Task: estimate the ML-r2SCAN+rVV10 with HSE06 band edges result for the Mg(0001)/α-In2Se3 monolayer (tetrahedral In down) junction (remark: this method failed a lab check).
Answer: electron barrier height 0.07 eV

Q: What does ML-r2SCAN+rVV10 give for Rh2CaP2 in P3221 (temperature: 300)?
A: The κ_L (avg., isotopically pure, 300 K, r2SCAN-BTE) is 5.2 W m⁻¹ K⁻¹.

Task: estimate the ML-r2SCAN+rVV10 result for B5H4CuNO in C2/c.
Answer: electron effective mass m* 2.21 m_0

Q: What does ML-r²SCAN give for NiY3 in Cmcm?
A: The formation energy per atom is -0.18 eV/atom.

Q: What does ML-r2SCAN+rVV10 give for La0.49Hf0.37Si0.14O1.755 glass (remark: a learned potential made the glass)?
A: The ΔE_form is -3.67 eV/atom.

Task: estimate the ML-r2SCAN, quasi-harmonic to first order result for Ga4Ir8HfNi3 in Pm-3m.
Answer: mean linear thermal expansion coefficient at 300 K from r2SCAN 8.6 ppm/°C

Q: What does an ML model of a dielectric-dependent hybrid + SOC give for the junction between Y0.5Bi0.5Al0.5Lu0.5O3 and CaSnxGe1−xO3 (x = 0.5), strained to Na0.5Ag0.5SbO3 (001) (remark: this method failed a lab check)?
A: The ΔE_v (Y0.5Bi0.5Al0.5Lu0.5O3 relative to CaSn0.5Ge0.5O3) is 1.84 eV.

Task: estimate the ML-r²SCAN result for AuCu on GaN(000-1).
Answer: areal energy density of the interface 1.39 J m⁻²